Neural-network predictions (not calculations):

FePt3 intermetallic (Pm-3m), (111) surface plane
functional: ML-RPBE
adsorption energy of OH by RPBE: 0.41 eV

strontium holmium telluride (Sr2HoTe3) (P-3m1)
functional: ML-r²SCAN
plasma frequency: 2.83 eV